At the ML-r²SCAN+rVV10 level, CaHgMo2O8 in P21/c shows a mh of 3.21 m0.